Output of a DFT surrogate for real and hypothetical materials (not calculations):

## ZnC4N2H4I2 [P21/m]
ML-r²SCAN+rVV10 results
CBM effective mass: 4.2 mₑ

## Rb2HgTe2 [P-4]
ML-r²SCAN+rVV10 results
CBM effective mass: 0.32 mₑ